Estimated by a model fitted to DFT

estimated r2SCAN+rVV10 predicts that P6/mmm YB2(10-11) on P6222 NbSi2(10-10) has a work of separation of 3.37 J/m².
estimated r2SCAN+rVV10 predicts that a BiOBr(001)/monoclinic Al₂O₃(100) junction has a work of separation of 0.27 J/m².
estimated r2SCAN+rVV10 gives AgMg(110) on HfN(110) (rock salt structure) (remark: this method has passed no lab check, and failed one on pairs that react) a work of separation of 2.59 J/m².
estimated r2SCAN+rVV10 gives CoAl(110)/rock salt-structured KCl(110) (remark: this method failed a lab check: a work of adhesion's change between two substrates) a work of separation of 0.38 J/m².
estimated r2SCAN+rVV10 gives a NbSi₂(0001)/MnTe(0001) junction (remark: this method failed a lab check: work of separation) a work of separation of 1.17 J/m².
estimated r2SCAN+rVV10 predicts that Pm-3m VIr3(100) on Cmc21 SrBi2Ta2O9(100) (remark: this method failed a lab check: work of separation) has a work of separation of 3.68 J/m².
estimated r2SCAN+rVV10 gives a TmN(100)/InAs(110) junction a work of separation of 0.58 J/m².
estimated r2SCAN+rVV10 predicts that a Zr(0001)/LaGaO₃(100) junction (remark: this method failed a lab check: work of separation) has a work of separation of 3.2 J/m².